Estimates for ideal, clean interfaces

Crystal	Method	Remark	Work of separation W_sep [J/m2]
TaIr3 (100) on PtF4 (010)	estimated r²SCAN+rVV10	this method failed a lab check: work of separation	4.22
Fm-3m ThP(100) on Fm-3m ZrN(100)	estimated r²SCAN+rVV10	-	1.26